ML estimates for materials that may not exist (not calculations).

Formula, Symmetry, Functional, Hole mass [m_e]
potassium bismuth copper sulfide (KBiCu₂S₃), P1̄, ML-r2SCAN+rVV10, 1.65
KCaLaZn₃Cu₉F₃₀, P2₁/c, ML-DFT (r2SCAN), 19.7
K₁₆PuMo₇Br₃₂Cl₁₆, C2/m, ML-r2SCAN+U, 6.5
SrCa4O5, C2/m, ML-DFT (r2SCAN), 1.67